Estimated by a model fitted to DFT

[ML-predicted r2SCAN+rVV10] HfTe2(0001) [P-3m1]/V2AlC(0001) [P63/mmc] junction: work of separation = 1.72 J/m²
[ML-predicted r2SCAN+rVV10] TiNiSn(110) [F-43m]/ScTaO4(110) [P2/c] junction: work of separation = 1.29 J/m²
[ML-predicted r2SCAN+rVV10] I4/mcm W5Si3(100) on Pnma BaBr2(100) (remark: this method failed a lab check: work of separation): work of separation = 0.72 J/m²
[ML-predicted r2SCAN+rVV10] Bi2Te2Se(0001) [R-3m]/NaLuS2(0001) [R-3m] junction: work of separation = 0.33 J/m²
[ML-predicted r2SCAN+rVV10] ThRh3(110) [Pm-3m]/PtSn(10-11) [P63/mmc] junction: work of separation = 3.49 J/m²
[ML-predicted r2SCAN+rVV10] Mo3Ga(100) [Pm-3n]/CdUO4(010) [Cmmm] junction (remark: this method failed a lab check: work of separation): work of separation = 2.12 J/m²
[ML-predicted r2SCAN+rVV10] Ca(111)/TaSi2(0001) (C40 type) interface (remark: this method has passed no lab check, and failed one on pairs that react): work of separation = 2.41 J/m²
[ML-predicted r2SCAN+rVV10] Cmcm FeAl6(100) on F-43m HoNiSb(110) (remark: this method failed a lab check: work of separation): work of separation = 2.31 J/m²
[ML-predicted r2SCAN+rVV10] P63/mmc Re(10-11) on P-3m1 CaMg2N2(10-11) (remark: this method failed a lab check: work of separation): work of separation = 1.87 J/m²
[ML-predicted r2SCAN+rVV10] Nb(110)/NiSi(011) (MnP type) interface (remark: this method has passed no lab check, and failed one on pairs that react): work of separation = 3.83 J/m²
[ML-predicted r2SCAN+rVV10] CdBr2(0001) [P63mc]/Li3N(10-10) [P6/mmm] junction: work of separation = 0.34 J/m²
[ML-predicted r2SCAN+rVV10] V5Si3(100) [I4/mcm]/MgWO4(010) [P2/c] junction (remark: this method failed a lab check: work of separation): work of separation = 2.23 J/m²